Learned estimates of DFT results for known or invented materials

| compound | symmetry | functional | ΔE<sub>f</sub> [eV per atom] |
|---|---|---|---|
| Cd<sub>3</sub>IrO<sub>5</sub> | P-1 | ML-r2SCAN meta-GGA | -1.1 |
| La6IrIn2 | Amm2 | ML-r2SCAN meta-GGA | -0.5 |